Machine-learning estimates, not calculations

Within ML-estimated HSE06, C at a site normally held by Zn paired with Be occupying one Zn site at nearest-neighbour distance in cubic ZnSe (remark: shallow levels aren't counted) is found to have a thermodynamic +2/0 level above the valence band of 1.29 eV.